# ML estimates for materials that may not exist

Compound, Symmetry, Method, Remark, Result
rhombohedral Na6Si(01-15) surface, R-3m, ML-r2SCAN meta-GGA, -, surface energy 0.3 J/m²
NiAl(110) [Pm-3m] on GaSe(0001) [P-6m2], -, ML-r2SCAN+rVV10 with HSE06 band edges, this method failed a lab check, electron barrier 0.7 eV
monoclinic TlInS3, P21/c, ML-r2SCAN meta-GGA, -, static dielectric constant 25
orthorhombic La2CoSe, Cmcm, "ML-r2SCAN, from the Fermi surface", -, mean plasma frequency 2.2 eV